Predictions of a model fitted to DFT for real and hypothetical materials (not simulated directly):

## Mn-doped Pd at 700 K
ML-r2SCAN meta-GGA results
grain boundary segregation free energy: -0.01 eV

## Br-doped Ni at 400 K
ML-r2SCAN meta-GGA results
grain boundary segregation free energy: -1.31 eV

## Sr-doped Cu at 750 K
ML-r2SCAN meta-GGA results
grain boundary segregation free energy: -1.94 eV

## Au-doped Cu at 400 K
ML-r2SCAN meta-GGA results
grain boundary segregation free energy: -0.34 eV

## Tl-doped Al at 800 K
ML-r2SCAN meta-GGA results
grain boundary segregation free energy: -0.74 eV

## As in Co at 700 K
ML-r2SCAN meta-GGA results
grain boundary segregation free energy: -0.57 eV

## Cd-doped Al at 750 K
ML-r2SCAN meta-GGA results
grain boundary segregation free energy: -0.37 eV

## H-doped Ni at 700 K
ML-r2SCAN meta-GGA results
grain boundary segregation free energy: -0.27 eV

## Hf-doped Ni at 550 K
ML-r2SCAN meta-GGA results
grain boundary segregation free energy: -0.90 eV

## Mg in Al at 700 K
ML-r2SCAN meta-GGA results
grain boundary segregation free energy: -0.31 eV

## Re-doped Mo at 650 K
ML-r2SCAN meta-GGA results
grain boundary segregation free energy: -0.30 eV

## Be in hcp Co at 600 K
ML-r2SCAN meta-GGA results
grain boundary segregation free energy: -0.28 eV